Surrogate-model predictions

At the ML-estimated HSE06 level, a complex of Pt substituting for Si and an extra, interstitial N atom in 4H-SiC in P63mc shows a pair binding energy at total charge 0 of 1.5 eV.
According to surrogate HSE06, the nearest-neighbour configuration of Ta at a site normally held by Al and an interstitial Cu atom in alpha-Al2O3 has a binding energy for Ta_Al(0) + Cu_i(+1) → Ta_Al–Cu_i(+1) of 0.97 eV.
According to surrogate HSE06, a vacancy left by a missing Si atom adjacent to the Se-on-O substitution in quartz (SiO2) in P3221 has a neutral-state association energy of 6.75 eV.
According to ML-estimated HSE06, Ba on Zn's site next to Cl on O's site in wurtzite ZnO in P63mc has a binding energy (positive if they attract) (Fermi level at mid-gap) of 0.03 eV.
According to ML-estimated HSE06, Ag on Ga's site next to S on N's site in wurtzite GaN has a binding energy for Ag_Ga(0) + S_N(+1) → Ag_Ga–S_N(+1) of 0.49 eV.
According to surrogate HSE06, lithium at a hafnium site next to an extra, interstitial hydrogen atom in o-HfO2 in Pca21 has a binding energy (positive if they attract) (Li_Hf(0) + H_i(+1) → Li_Hf–H_i(+1)) of 0.83 eV.
According to ML-estimated HSE06, a complex of a hafnium atom occupying a gallium site and an extra, interstitial nitrogen atom in β-Ga2O3 has a neutral-state association energy of 2.31 eV.
According to ML-predicted HSE06, Ca at a site normally held by In with S at a site normally held by P as its nearest neighbour in zinc-blende InP has a E_B (neutral) of 1.99 eV.
At the ML-predicted HSE06 level, Mo on Ga's site next to a vacancy of Ga in zinc-blende GaAs shows an energy gain upon Mo_Ga(+1) + v_Ga(-3) → Mo_Ga–v_Ga(-2) of 1.05 eV.
According to ML-estimated HSE06, the Cl_i-K_i complex in anatase TiO2 in I41/amd has a binding energy (positive if they attract) (Cl_i(-1) + K_i(+1) → Cl_i–K_i(0)) of 0.33 eV.
According to surrogate HSE06, a Li interstitial beside a C interstitial in hexagonal BN has a stabilization energy of the pair in C_i(0) + Li_i(+1) → C_i–Li_i(+1) of 1 eV.
According to ML-estimated HSE06, F on O's site next to interstitial Cu in Hf0.5Zr0.5O2 in hafnia's polar orthorhombic form, with Hf and Zr in alternate (001) planes has a binding energy (positive if they attract) (F_O(+1) + Cu_i(+2) → F_O–Cu_i(+3)) of -0.28 eV.
At the ML-estimated HSE06 level, a single Ti atom replacing Ge immediately neighbouring substitutional B on the Ge site in germanium shows an energy gain upon B_Ge(-1) + Ti_Ge(0) → B_Ge–Ti_Ge(-1) of 0.1 eV.
At the estimated HSE06 level, a complex of palladium at a silicon site and interstitial lithium in c-Si shows a pair binding energy (Pd_Si(-1) + Li_i(+1) + e⁻ → Pd_Si–Li_i(-1)) of 0.9 eV.
At the surrogate HSE06 level, the Sb_Al-N_i pair in 2H-AlN shows a binding energy (positive if they attract) (Sb_Al(+2) + N_i(-1) → Sb_Al–N_i(+1)) of 1.73 eV.
At the ML-HSE06 level, N at a C site paired with a Cu interstitial in C in Fd-3m shows a binding energy (positive if they attract) (between neutral defects) of 3.09 eV.